* Ir5Mo3NiTa4U (space group Pmmm): ML-DFT-r2SCAN states at Fermi level with spin-orbit coupling 0.644 per eV per atom